Rough figures, taken from calculations and perturbed at random.

Property: 3D migration barrier; system: Zn migration by the vacancy mechanism in Cu (Fm-3m, fcc, on Cu's site, paired with a vacancy of Cu); approximate r²SCAN value: about 0.97 eV.
In this work, the 3D migration barrier for the Ti–vacancy pair moving on the B sublattice in boron arsenide (F-43m, zinc-blende, 2- charge state) (remark: In r2SCAN, at the lowest form, the triplet lies only +0.22 eV from the closed shell before it relaxes, and it has a path only in the smaller cell) at the approximate HSE level is about 4.03 eV.
The migration barrier Em in the [1 0 1] direction for Pt migration by the interstitial mechanism in ZrO2 (P21/c, monoclinic, charge +2), according to approximate HSE, is about 4.01 eV.
Entry for interstitial He diffusion in tungsten disulfide (P63/mmc, bulk 2H, neutral charge state): approximate HSE migration energy barrier Em parallel to the (0 0 1) plane = about 1.02 eV.
System: interstitial Li diffusion in hafnia (P21/c, monoclinic, 1+ charge state); functional: approximate HSE; migration energy barrier Em parallel to the (1 0 0) plane: 0.78 eV.
Estimated migration energy barrier Em parallel to the (0 0 1) plane for interstitial Ar diffusion in tungsten disulfide (P63/mmc, bulk 2H, neutral charge state) (remark: r2SCAN's barrier changed by -0.38 eV from the smaller supercell to the larger, so it may not be converged in the cell's size) (approximate HSE): about 1.37 eV.
At the approximate HSE level, the 3D migration barrier for the Y–vacancy pair moving on the Ga sublattice in gallium phosphide (3- charge state) is about 2.83 eV.
Approximate r²SCAN predicts the 3D migration barrier for Pt migration by the interstitial mechanism in Ge (Fd-3m, diamond-cubic, charge 0) to be about 0.11 eV.
Our approximate HSE estimate of the 3D migration barrier for interstitial Pd diffusion in magnesium oxide (neutral charge state) is about 0.15 eV.
Note on interstitial N diffusion in lithium tantalate (R3c, rhombohedral, 3+ charge state): migration energy barrier Em parallel to the (0 0 1) plane with approximate r²SCAN is 1.10 eV.
We consider interstitial Ru diffusion in scandia (Ia-3, bixbyite, 1+ charge state, unpaired electrons: 1), for which the approximate HSE 3D migration barrier is 1.9 eV.
The approximate HSE data give the 3D migration barrier for interstitial K diffusion in gallium antimonide (1+ charge state) as 1.85 eV.
The approximate r²SCAN functional places the 3D migration barrier for Re migration by the vacancy mechanism in TiC (Fm-3m, rock-salt, on Ti's site, paired with a vacancy of Ti) (remark: The search reached its limit of time before it had tried every likely hop, so a lower path is likelier than usual; The C atoms round a vacancy of Ti can bond to each other in many ways, of which a search meets only some) at 4.72 eV.
For interstitial Cr diffusion in beryllium oxide (P63mc, wurtzite, 3+ charge state, unpaired electrons: 3), we find the approximate r²SCAN migration energy barrier Em parallel to the (0 0 1) plane to be 2.19 eV.
For interstitial Pt diffusion in ordered Hf0.5Zr0.5O2 (Pc, ordered ferroelectric, neutral charge state), the approximate r²SCAN migration barrier Em in the [1 0 0] direction is 0.54 eV.
The value we adopt for the approximate r²SCAN 3D migration barrier of interstitial Ca diffusion in boron arsenide (F-43m, zinc-blende, 2+ charge state) is 3.13 eV.
According to approximate r²SCAN, the 3D migration barrier for interstitial Cl diffusion in indium phosphide (1- charge state) equals about 1.53 eV.
